To the reader: each result here is what a machine-learned model estimates the named functional would give, not a calculation or measurement. Some random noise has been added.

For a system consisting of MoSi2(101) (molybdenum disilicide type) covered first with 2.1 atoms/nm² of Al and then with Tl(0001) (remark: this method has passed no lab check, and failed one on pairs that react), the ML-r2SCAN+rVV10 work of separation is 1.33 J m⁻².
If you need the stepwise interstitial binding energy for the F_i defect attached to a dopant-vacancy complex of composition Mg2V in silicon-I (remark: all defects neutral), ML-HSE gives about 2.5 eV.
The E_bind (neutral pair from neutral constituents, positive means attraction) obtained with ML-HSE for Ge on Si's site next to interstitial Ni in diamond cubic Si (Fd-3m) is 0.0 eV.
For the Sn(100)/Al2O3(0001) (corundum structure) junction incorporating B at 0.75 monolayer coverage (remark: this method failed a lab check: a work of adhesion's change between two substrates), the work of separation (relaxed separated slabs minus the joined interface, per unit area, with the impurity on its preferred side) expected from ML-r2SCAN+rVV10 is about 0.96 J m⁻².
When a film of Pt(111) on ZrO2(001) (tetragonal zirconia structure) with P impurities at 9.0e14 cm⁻² at the interface (remark: not checked against measurements) is treated with ML-r²SCAN, the work of separation (relaxed, with the impurity staying on whichever surface gives the lower energy) is 0.19 J m⁻².
Result for TiN(001) in contact with La-ended La2SiO5(010) (X1 oxyorthosilicate type) across an interface containing O at a coverage of 1/2 ML (remark: this method failed a lab check: a work of adhesion's change between two substrates), ML-r2SCAN+rVV10 level, relaxed separation work: 1.47 J m⁻².
With exchange and correlation described by ML-r²SCAN, the interface segregation energy for an interstitial Ni atom located at the SiGe(100)/ReSi boundary (remark: an idealized interface) is -1.47 eV.
Applied to an added Au atom on top of the layer directly beside one B atom adsorbed on the sheet in single-layer MoTe2 (remark: all defects neutral), ML-HSE gives the defect-pair binding energy as 0.8 eV.
Method: ML-r2SCAN+rVV10; property: interfacial work of separation (both surfaces relaxed, impurity retained by the one that binds it more strongly); structure: Ru(0001) on LiAlO2(100) (γ-LiAlO2 type) with 0.87 ML of C between them (remark: this method failed a lab check: a work of adhesion's change between two substrates); value: about 0.2 J m⁻².
In ML-HSE, the binding energy for neutral pair from neutral constituents (positive = bound) associated with N on Si's site next to interstitial vanadium in diamond cubic Si (Fd-3m) is 2.0 eV.
The binding energy (positive if they attract) (between neutral defects) that ML-HSE assigns to a complex of the Cu interstitial and a Mn substitutional on Hf in hafnium silicate (I4<sub>1</sub>/amd) is 6.4 eV.
We consider the interface between Tl(0001) and W2C(101) (ζ-Fe2N type) containing a sheet density of 2.4e14 B atoms per cm² (remark: this method has passed no lab check, and failed one on pairs that react), for which the ML-r2SCAN+rVV10 relaxed separation work is about 1.57 J m⁻².
At the ML-r²SCAN level, the segregation energy (negative when the best interface site is more stable than a site inside the semiconductor) for one Ge atom in place of a host Si atom at the interface of ErBi on Si(111) (remark: an idealized interface) is -0.3 eV.
We consider the complex formed by lithium replacing boron and a vanadium interstitial in c-boron nitride, for which the ML-HSE E_b (positive = bound) for neutral defects is 8.0 eV.
Note that the ML-r²SCAN minimum segregation energy (interface minus semiconductor interior, at the most favourable site) for the C interstitial at the plane of contact between Ta3Sn and Si(111) (remark: an idealized interface) is -2.5 eV.
